Surrogate-model predictions

Task: estimate the ML-hybrid DFT (HSE06) result for F on Te's site next to interstitial vanadium (V, which isn't a vacancy) in zinc-blende CdTe [F-43m] (remark: shallow levels aren't counted).
Answer: ε(3+/2+) − Ev 0.09 eV

Task: estimate the ML-estimated hybrid DFT (HSE06) result for In at the Zr position next to Ga at the Zr position in monoclinic zirconium oxide (remark: shallow levels aren't counted).
Answer: ε(+/0) − Ev 0.42 eV

Task: estimate the ML-estimated hybrid DFT (HSE06) result for As on P's site next to Re on In's site in zinc-blende InP [F-43m] (remark: shallow levels aren't counted).
Answer: ε(+/0) − Ev 0.99 eV

Task: estimate the ML-estimated hybrid DFT (HSE06) result for Nb at the Mo position next to As at the S position in molybdenite (molybdenum(IV) sulfide) [P6₃/mmc].
Answer: pairing energy for As(S)⁰ + Nb(Mo)⁻ -> (As(S)-Nb(Mo))⁻ (isolated defects minus complex) -0.07 eV

Q: What does surrogate hybrid DFT (HSE06) give for O at the C position next to Ge at the Si position in 3C-silicon carbide [F4̄3m] (remark: shallow levels aren't counted)?
A: The ε(+/0) − Ev is 2.15 eV.

Task: estimate the ML-estimated hybrid DFT (HSE06) result for F at the P position next to C at the P position in zinc-blende gallium(III) phosphide (remark: shallow levels aren't counted).
Answer: Ec − ε(0/-) 0.81 eV

Q: What does ML-hybrid DFT (HSE06) give for Re at the Al position next to Ag at the La position in rhombohedral lanthanum aluminum oxide [R3̄c]?
A: The pairing energy for Ag(La)⁻ + Re(Al)⁴⁺ -> (Ag(La)-Re(Al))³⁺ (isolated defects minus complex) is 0.88 eV.

Q: What does surrogate hybrid DFT (HSE06) give for a Fe interstitial next to Br at the O position in θ-aluminium oxide?
A: The pairing energy for Br(O)⁺ + Feᵢ⁰ -> (Br(O)-Feᵢ)⁺ (isolated defects minus complex) is 0.36 eV.